Rough figures, taken from calculations and perturbed at random

approximate hybrid DFT (HSE06) run on HfO₂ in Pca2₁, #29, complex formed by an oxygen vacancy and a hydrogen interstitial (V_O–Hᵢ) finished: pair binding energy for E_F at the CBM (> 0 is attractive) = 0.35 eV